ML-DFT-r2SCAN predicts that tetragonal BaN2Zr (space group P4/nmm, no. 129) has an intensity of the strongest IR band of 3694 km/mol. ML-r2SCAN and HSE06 predicts that K2ThF6 (space group P-62m) has an intensity of the strongest IR band of 694 km/mol. ML-r2SCAN+rVV10 and r2SCAN predicts that tetragonal OSe4Sr5 (space group I4, no. 79) has an intensity of the strongest IR band of 893 km/mol. ML-DFT-r2SCAN predicts that tetragonal CaO4SnSr (space group P-42c, no. 112) has an intensity of the strongest IR band of 971 km/mol.